Machine-learning estimates, not calculations

α-alumina (#167), nearest-neighbor v_O–Ta_Al pair by ML-estimated HSE (remark: shallow levels aren't counted) => (2−/3−) charge transition level above the VBM 7.85 eV
gallium phosphide, nearest-neighbor Kᵢ–Zn_Ga pair by ML-predicted HSE => pair binding energy (> 0 is attractive) for Zn_Ga¹⁻ + Kᵢ¹⁺ ⇌ (Zn_Ga–Kᵢ)⁰ 0.5 eV
h-BN (P63/mmc), F on N's site next to Sn on B's site by ML-estimated HSE => pair binding energy (> 0 is attractive) for F_N⁰ + Sn_B⁰ ⇌ (F_N–Sn_B)⁰ 3.8 eV
m-hafnium oxide, nearest-neighbor Nb_Hf–In_Hf pair by surrogate HSE (remark: shallow levels aren't counted) => (0/1−) charge transition level below the CBM 1.67 eV